Estimated by a model fitted to DFT

According to ML-HSE06, a nearest-neighbor pair of a C interstitial and Zr on the Zn site in wurtzite ZnO has a defect-pair binding energy for Zr_Zn(+2) + C_i(+1) → Zr_Zn–C_i(+3) of -0.94 eV.
According to ML-predicted HSE06, Si substituting for Zr beside La on the Zr site in Hf0.5Zr0.5O2 in hafnia's polar orthorhombic form, with Hf and Zr in alternate (001) planes has a binding energy associated with La_Zr(-1) + Si_Zr(+1) → La_Zr–Si_Zr(0) of 0.66 eV.